## cubic Ti<sub>3</sub>GeO<sub>8</sub> (No. 215), Ti vacancy (VTi)
ML-HSE06 results
remark: further charges may be stable
transition level above valence band (0/-1): 1.59 eV

## triclinic Y<sub>12</sub>Si<sub>5</sub>S<sub>28</sub> (No. 1), antisite Si on the Y sublattice (SiY)
ML-r2SCAN+rVV10 with HSE06 band edges results
remark: further charges may be stable
transition level above valence band (0/-1): 1.66 eV

## monoclinic Sr<sub>5</sub>Nd<sub>2</sub>Si<sub>2</sub>N<sub>8</sub> (No. 15), N self-interstitial (N<sub>i</sub>)
ML-r2SCAN with HSE06 band edges results
remark: further charges may be stable; 4f levels left out
transition level above valence band (0/-1): 1.44 eV

## monoclinic GeS<sub>2</sub> (germanium(IV) sulfide) (No. 14), antisite S on the Ge sublattice (SGe)
ML-r2SCAN with HSE06 band edges results
remark: further charges may be stable
transition level above valence band (0/-1): 2.28 eV

## tetragonal NiMoO<sub>4</sub> (nickel molybdate) (No. 88), substitutional Al impurity at the Mo site (AlMo)
ML-DD-RSH-CAM results
remark: further charges may be stable
transition level above valence band (0/-1): 2.49 eV

## cubic GeTaF<sub>7</sub> (No. 205), antisite Ge on the F sublattice (GeF)
ML-HSE06 results
remark: further charges may be stable
transition level above valence band (0/-1): 3.48 eV

## monoclinic Y<sub>8</sub>Si<sub>7</sub>CO<sub>28</sub> (No. 8), substitutional Mg impurity at the Y site (MgY)
ML-DD-RSH-CAM results
remark: further charges may be stable
transition level above valence band (0/-1): 2.49 eV

## tetragonal AlAsS<sub>4</sub> (No. 112), substitutional Si impurity at the Al site (SiAl)
ML-HSE06 results
remark: further charges may be stable
transition level above valence band (0/-1): 2.37 eV

## GaVO4 (P-1), V on Ga's site
ML-r2SCAN with HSE06 band edges results
remark: further charges may be stable
transition level above valence band (0/-1): 3.92 eV

## cubic PbS (lead(II) sulfide) (No. 225), substitutional Tl impurity at the Pb site (TlPb)
ML-HSE06 results
remark: further charges may be stable
transition level above valence band (0/-1): 0.00 eV

## monoclinic Sr<sub>2</sub>Zr<sub>3</sub>O<sub>8</sub> (No. 12), substitutional Nb impurity at the Zr site (NbZr)
ML-r2SCAN with HSE06 band edges results
remark: further charges may be stable
transition level above valence band (0/-1): 4.84 eV

## MgCdZn2Se4 (I-42m), Li on Cd's site
ML-r2SCAN+rVV10 with HSE06 band edges results
remark: further charges may be stable
transition level above valence band (0/-1): 0.35 eV

## orthorhombic (H<sub>3</sub>O)ZnNO<sub>4</sub> (No. 33), O self-interstitial (O<sub>i</sub>)
ML-r2SCAN with HSE06 band edges results
remark: further charges may be stable
transition level above valence band (0/-1): 2.53 eV

## orthorhombic GaScSe5Sr2 (Cmc21), substitutional Li on the Sr site
ML-HSE06 results
remark: further charges may be stable
transition level above valence band (0/-1): 0.27 eV

## trigonal BaMg<sub>2</sub>Sb<sub>2</sub> (No. 164), substitutional Y impurity at the Mg site (YMg)
ML-r2SCAN+rVV10 with HSE06 band edges results
remark: further charges may be stable
transition level above valence band (0/-1): 1.52 eV

## monoclinic MoS<sub>3</sub> (molybdenum trisulphide) (No. 14), substitutional P impurity at the S site (PS)
ML-HSE06 results
remark: further charges may be stable
transition level above valence band (0/-1): 0.92 eV

## tetragonal Rb<sub>3</sub>ZnH<sub>5</sub> (No. 127), H vacancy (VH)
ML-HSE06 results
remark: further charges may be stable
transition level above valence band (0/-1): 3.75 eV

## monoclinic C<sub>6</sub>H<sub>16</sub>AuBF<sub>4</sub>N<sub>4</sub> (No. 15), H vacancy (VH)
ML-r2SCAN+rVV10 with HSE06 band edges results
remark: further charges may be stable
transition level above valence band (0/-1): 2.87 eV

## tetragonal CuAlS<sub>2</sub> (copper aluminum sulfide) (No. 122), S vacancy (VS)
ML-DD-RSH-CAM results
remark: further charges may be stable
transition level above valence band (0/-1): 2.90 eV

## monoclinic Li<sub>2</sub>SnTeSe<sub>2</sub> (No. 9), substitutional In impurity at the Sn site (InSn)
ML-HSE06 results
remark: further charges may be stable
transition level above valence band (0/-1): 0.51 eV

## tetragonal ordered Ga<sub>0.5</sub>Al<sub>0.5</sub>Sb (No. 115), substitutional Cu impurity at the Ga site (CuGa)
ML-r2SCAN+rVV10 with HSE06 band edges results
remark: further charges may be stable
transition level above valence band (0/-1): 0.06 eV

## cubic Sr<sub>2</sub>NF (strontium nitride fluoride) (No. 227), substitutional Li impurity at the Sr site (LiSr)
ML-HSE06 results
remark: further charges may be stable
transition level above valence band (0/-1): 0.67 eV

## monoclinic SnAs<sub>2</sub>O<sub>4</sub> (No. 14), substitutional N impurity at the O site (NO)
ML-HSE06 results
remark: further charges may be stable
transition level above valence band (0/-1): 0.77 eV

## In4As3P (P-43m), Si on P's site
ML-HSE06 results
remark: further charges may be stable
transition level above valence band (0/-1): 0.05 eV